Read every value below as a machine-learned estimate of what the stated method would give, not as a calculation or measurement. Some random noise has been added.

Applied to H on O's site next to P on O's site in cubic Sc2O3 (Ia-3), estimated HSE06 gives the complex binding energy for neutral defects (positive means attraction) as about 0.37 eV.
Question: For the vacancy-hydrogen pair (V_Ca–H_F) in fluorite calcium fluoride, what is the pair binding energy (positive if bound) for neutral defects in estimated HSE06? Answer: 3.5 eV.
Entry for a Br dopant on a C site neighboring a S dopant on a C site in 4H-CSi: estimated HSE06 association energy for neutral pair from neutral constituents (> 0 is attractive) = about -0.2 eV.
At the estimated HSE06 level, the binding energy (positive if they attract) (between neutral defects) for the bismuth-sodium pair (Bi_{As}–Naᵢ) in AlAs is 0.6 eV.
For the Cu adatom directly beside an added S atom on top of the layer in 1L-MoS2, the estimated HSE06 neutral-pair binding energy is 2.3 eV.
With estimated HSE06, the pair binding energy (energy released on pairing) for neutral pair from neutral constituents for a complex of Pd incorporated on the Ga sublattice and interstitial S in beta-gallia (No. 12) is about 1.7 eV.
[estimated HSE06] The binding energy (positive if they attract) (between neutral defects) for Li_i–Na_W in 2H-tungsten diselenide (P63/mmc, hexagonal) is 1.8 eV.
With exchange and correlation described by estimated HSE06, the binding energy Eb (neutral pair from neutral constituents, positive = bound) for a Br-for-O substitution adjacent to a Bi-for-Ge substitution in rutile germanium oxide (P42/mnm, #136) is -0.5 eV.
The value we adopt for the estimated HSE06 binding energy (positive if they attract) (between neutral defects) of a defect pair of a N dopant on a S site and a Cl dopant on a S site (NS–ClS) in 2H-tungsten disulfide is 1.36 eV.
In the estimated HSE06 description of Pd_In–Ag_In in bixbyite In2O3, the association energy (neutral defects, energy released on pairing) is -0.3 eV.
For the pairing energy for neutral pair from neutral constituents (> 0 is attractive) for a complex of a Pt substitutional on Ti and interstitial Mo in antiferrodistortive SrTiO₃, the estimated HSE06 value is 5.6 eV.
Estimated HSE06 | F on N's site next to interstitial Pt in h-BN (P63/mmc) | complex binding energy (positive if bound) for neutral pair from neutral constituents | 5.64 eV
